tetragonal HgSb$_2$ (P4$_1$2$_1$2, #92) by ML-r²SCAN → bulk elastic modulus 35.3 GPa
trigonal Ti$_4$GeTe$_2$AsS$_5$ (P3m1, #156) by ML-r²SCAN → bulk elastic modulus 29.5 GPa
trigonal gadolinium titanium tantalate (GdTiTaO$_6$) (P312, #149) by ML-r2SCAN+U → bulk elastic modulus 164 GPa
monoclinic ZrTe$_5$B$_2$ (C2/m, #12) by ML-r²SCAN → bulk elastic modulus 20.0 GPa
trigonal Ca$_2$Ga$_2$O$_2$S$_3$ (P$\bar{3}$m1, #164) by ML-r2SCAN+rVV10 → bulk elastic modulus 50.6 GPa
BaSiTeO6 (P312) by ML-r2SCAN+rVV10 → bulk elastic modulus 122 GPa
rhombohedral NdNO$_4$ (R$\bar{3}$m, #166) by ML-r²SCAN → bulk elastic modulus 93 GPa
trigonal V$_3$CdTe$_{14}$Pt$_3$Pb (P$\bar{3}$m1, #164) by ML-r2SCAN+rVV10 → bulk elastic modulus 35.7 GPa
monoclinic La$_4$MnAl$_4$Mo$_3$ (Cm, #8) by ML-GGA-PBEsol → bulk elastic modulus 74 GPa
orthorhombic HfTiMo$_{14}$ (Cmmm, #65) by ML-r²SCAN → bulk elastic modulus 249 GPa
monoclinic La$_8$P$_4$Se$_3$ (C2/m, #12) by ML-r²SCAN → bulk elastic modulus 65 GPa
monoclinic Al$_3$Zn$_3$Ir$_2$Pt$_4$ (P2$_1$/c, #14) by ML-r²SCAN → bulk elastic modulus 205 GPa
hexagonal Nb$_3$SnC$_2$ (P6$_3$/mmc, #194) by ML-r²SCAN → bulk elastic modulus 197 GPa
hexagonal Ta$_{16}$Si$_2$PtC (P6$_3$/mmc, #194) by ML-r²SCAN → bulk elastic modulus 225 GPa
orthorhombic Ba$_2$CaWN$_4$ (Fddd, #70) by ML-r²SCAN → bulk elastic modulus 76 GPa
trigonal Co$_2$Bi$_{19}$Pd$_7$ (P$\bar{3}$m1, #164) by ML-r2SCAN+rVV10 → bulk elastic modulus 73 GPa
tetragonal YCoRh$_5$ (P4/mmm, #123) by ML-r²SCAN → bulk elastic modulus 187 GPa
AgNiTiS3 (Cmcm) by ML-r²SCAN → bulk elastic modulus 72 GPa
Au2Bi2CaTe (Cmm2) by ML-r2SCAN+rVV10 → bulk elastic modulus 57 GPa
trigonal In$_2$NbO$_3$ (P$\bar{3}$, #147) by ML-r²SCAN → bulk elastic modulus 51.5 GPa
monoclinic GdFeNi$_2$ (Cm, #8) by ML-r²SCAN → bulk elastic modulus 119 GPa
rhombohedral Ti$_2$AsO$_2$ (R$\bar{3}$m, #166) by ML-r²SCAN → bulk elastic modulus 94 GPa
cubic LiAl$_2$O$_4$ (Fd$\bar{3}$m, #227) by ML-r²SCAN → bulk elastic modulus 154 GPa
orthorhombic Ra$_{12}$Ru$_3$O$_{17}$ (Immm, #71) by ML-r²SCAN → bulk elastic modulus 86 GPa